Surrogate-model predictions

BN [F-43m], F on N's site next to Mn on B's site by surrogate HSE06 hybrid DFT => binding energy of the complex for E_F at midgap (positive if bound) 3.2 eV
θ-Al2O3 [C2/m], Hf–I complex (Hf_Al–I_O) by ML-HSE06 hybrid DFT => binding energy of the complex for (Hf_Al–I_O)[2-] from Hf_Al[-] + I_O[-] (positive if bound) 1.13 eV
α-quartz GeO2 [P3121], Na on Ge's site next to Si on O's site by surrogate HSE06 hybrid DFT => binding energy of the complex for E_F at the CBM (positive if bound) -1.03 eV
zinc-blende GaP [F-43m], Nb on Ga's site next to Te on P's site by ML-predicted HSE06 hybrid DFT => binding energy of the complex for neutral defects (positive if bound) 0.95 eV
HfO2 [Pca21], C–Cu complex (C_O–Cu_i) by ML-predicted HSE06 hybrid DFT => binding energy of the complex for (C_O–Cu_i)[3-] from C_O[2-] + Cu_i[-] (positive if bound) 0.64 eV
beta-Si3N4, Nb–P complex (Nb_Si–P_Si) by ML-estimated HSE06 hybrid DFT => binding energy of the complex for neutral defects (positive if bound) 1.84 eV
3C-SiC [F-43m], Cl on C's site next to N on C's site by ML-estimated HSE06 hybrid DFT => binding energy of the complex for (Cl_C–N_C)[0] from Cl_C[+] + N_C[+] + 2 e⁻ (positive if bound) 0.19 eV
2H-MoS2 [P63/mmc], Zr–Co complex (Zr_Mo–Co_i) by ML-predicted HSE06 hybrid DFT => binding energy of the complex for E_F at midgap (positive if bound) 0.98 eV